ML-r2SCAN predicts that a MgHg₂Cd₂Te₅(201̄) slab (space group Cm, No. 8) has a γ_surf of 0.2 J/m2. ML-r2SCAN gives a LaCoGe(100) slab (space group P2₁3, No. 198) a γ_surf of 1.2 J/m2. ML-r2SCAN+rVV10 gives the (101) surface of CuAcBi (space group Pnma) a γ_surf of 0.8 J/m2. ML-r2SCAN+rVV10 gives a Ca₇FeTi₁₂O₃₂(112̄) slab (space group Cm, No. 8) a γ_surf of 1.1 J/m2. ML-r2SCAN gives a SrSnO₃(112̄0) slab (space group R3̄, No. 148) a γ_surf of 1.1 J/m2. ML-r2SCAN predicts that a Cs₂SnTe₃(100) slab (space group Pbca, No. 61) has a γ_surf of 0.1 J/m2. ML-r2SCAN+rVV10 gives a SbIn₃O₆(100) slab (space group C2, No. 5) a γ_surf of 0.8 J/m2. ML-r2SCAN predicts that the (10-17) surface of La6Cr8Te3C9 (space group R-3m) has a γ_surf of 1.1 J/m2. ML-r2SCAN+rVV10 predicts that the (11-1) surface of K6Al2IrAuSe8 (space group P2) has a γ_surf of 0.4 J/m2. ML-r2SCAN+rVV10 predicts that a La₃CoO(100) slab (space group Pm3̄m, No. 221) has a γ_surf of 0.9 J/m2. ML-r2SCAN+D4 predicts that the (101) surface of Na8Mg7CdBr16Cl8 (space group P-1) has a γ_surf of 0.3 J/m2. ML-r2SCAN predicts that an Y₂Hf₅Ti₂N₁₀(101) slab (space group I4/mmm, No. 139) has a γ_surf of 1.6 J/m2. ML-r2SCAN predicts that the (321) surface of ZnRu4P3 (space group Im-3m) has a γ_surf of 1.5 J/m2. ML-r2SCAN gives a Ca₃(AsO₄)₂(101̄1) slab (space group R3̄m, No. 166) a γ_surf of 0.8 J/m2. ML-r2SCAN+rVV10 predicts that a HgAuTe₂(011) slab (space group P2₁/c, No. 14) has a γ_surf of 0.3 J/m2. ML-r2SCAN predicts that the (301) surface of MgHg2CdS4 (space group I-42m) has a γ_surf of 0.4 J/m2. ML-r2SCAN+rVV10 predicts that an Y₂AlSe(101̄2) slab (space group P6₃/mmc, No. 194) has a γ_surf of 1.0 J/m2. ML-r2SCAN+D4 gives the (0001) surface of PdO2 (space group R-3m) a γ_surf of 0.3 J/m2. ML-r2SCAN gives a MnNiGe₃(100) slab (space group I4mm, No. 107) a γ_surf of 0.8 J/m2. ML-r2SCAN predicts that the (110) surface of Mn2LuF7 (space group C2221) has a γ_surf of 0.6 J/m2. ML-r2SCAN+rVV10 predicts that a CsHgSbTe₃(110) slab (space group Cmc2₁, No. 36) has a γ_surf of 0.3 J/m2. ML-r2SCAN predicts that a ReCr(131) slab (space group Cmmm, No. 65) has a γ_surf of 3.1 J/m2. ML-r2SCAN gives the (111) surface of Hf3VC4 (space group C2/m) a γ_surf of 1.8 J/m2. ML-r2SCAN gives a Ru₂HfIn(110) slab (space group P4/mmm, No. 123) a γ_surf of 2.1 J/m2. ML-r2SCAN predicts that a Pd₂₇Mg₅(201) slab (space group Cmmm, No. 65) has a γ_surf of 1.5 J/m2. ML-r2SCAN gives the (0001) surface of K2GeS6O21 (space group P-3) a γ_surf of 0.1 J/m2. ML-r2SCAN predicts that a CaLa₈Co₂(111̄) slab (space group C2/m, No. 12) has a γ_surf of 0.6 J/m2. ML-r2SCAN+rVV10 gives a NaTlTe(001) slab (space group P4/nmm, No. 129) a γ_surf of 0.2 J/m2. ML-r2SCAN gives a Ta₃Ti₁₀Co₃Ir₃Pt₆(201) slab (space group P4mm, No. 99) a γ_surf of 2.3 J/m2. ML-r2SCAN predicts that an AlPd₃Rh₂F₁₇(001) slab (space group P4mm, No. 99) has a γ_surf of 0.5 J/m2. ML-r2SCAN gives an Al₄GeP₃(210) slab (space group P4̄3m, No. 215) a γ_surf of 0.9 J/m2. ML-r2SCAN predicts that a Na₈Ge₅O₁₄(112̄6) slab (space group R3̄c, No. 167) has a γ_surf of 0.9 J/m2.